A fitted model's guesses for materials that may not exist (not simulated directly):

## cubic Ag3As2Se5 (space group #217)
ML-DFT (r2SCAN) results
remark: without LO-TO splitting
highest-frequency Γ mode without LO–TO splitting: 247 cm⁻¹

## amorphous SiO2/HfO2 with an oxide layer of 50% Al and 50% Ge
ML-DFT (r2SCAN) results
remark: a learned potential made the glass; this method failed a lab check; the HfO2 is largely crystalline
threshold voltage shift: 0.121 V

## rhombohedral N2O3Ru2S3 (space group #160)
ML-hybrid DFT (HSE06) results
estimated electronic band gap: 1.93 eV

## β-(Al0.125Ga0.875)2O3/β-Al0.5In0.5GaO3 on β-Al1.25In0.25Ga0.5O3(−201)
an ML model of a dielectric-dependent hybrid + spin-orbit coupling results
remark: this method failed a lab check
CBO (β-Al0.5In0.5GaO3 relative to β-Al0.25Ga1.75O3): -0.11 eV

## orthorhombic AuIrScTi (space group #63)
ML-PBEsol + spin-orbit coupling results
intrinsic resistivity at 300 K: 43.6 uOhm cm

## orthorhombic Li2O4SnZn (space group #33)
ML-DFT (r2SCAN) results
rigidity modulus: 35.1 GPa

## orthorhombic S2Sc2Se (space group #71), F dopant on a Se site, in the growth that favours it most
ML-r2SCAN with HSE06 band edges results
remark: further charges may be stable
midgap formation energy: 0.68 eV

## F in Al at 450 K
ML-DFT (r2SCAN) results
segregation free energy at grain boundaries (ΔF_seg): -0.78 eV

## Rb2Se2 (space group P-62m), Br on Se's site
ML-r2SCAN+rVV10 with HSE06 band edges results
remark: further charges may be stable
(+/0) level relative to the valence band maximum: 0.53 eV

## amorphous Zr82Al14Si4 oxide
ML-r2SCAN+rVV10 results
remark: a learned potential made the glass
Young's modulus of elasticity: 139 GPa

## monoclinic Ca2GaZn (space group #11)
ML-DFT (r2SCAN) results
rigidity modulus: 21.3 GPa

## rhombohedral NaTlO2(10-14)/silica(001) [P43212] junction
ML-r2SCAN+rVV10 with HSE06 band edges results
VBO (NaTlO2 relative to SiO2): 1.56 eV

## Cu(Sc) alloy at 500 K
ML-DFT (r2SCAN) results
segregation free energy at grain boundaries (ΔF_seg): -0.84 eV

## tetragonal Cs2HgO2(101) with a cubic rubidium fluoride (100) overlayer, fit 2
ML-r2SCAN+rVV10 results
remark: this method failed a lab check
work per unit area to separate the interface into two free surfaces: 0.24 J/m2

## tetragonal Ag3As6Bi2Pd15Zr (space group #115)
ML-DFT (r2SCAN) results
bulk modulus B_0: 131 GPa

## cubic AuSc2Zn (space group #225)
ML-DFT-PBEsol results
bulk modulus B_0: 103 GPa